Calculated results with some random noise added

Compound & Space group & Case & Functional & Result \\
\hline
m-HfO2 & - & nearest-neighbour pair of an extra H atom between lattice sites and Y substituting for Hf & approximate HSE06 & ε(+1/0) above the valence band maximum -0.31 eV \\
4H-SiC & P63mc & nearest-neighbor pair of substitutional P on the Si sublattice and Mg on the Si site & approximate HSE06 & location of ε(0/-1) above the valence band edge 0.55 eV \\
2H-AlN & - & N_i interstitial & approximate HSE06 & +2/+1 charge-state transition energy above the VBM 0.23 eV \\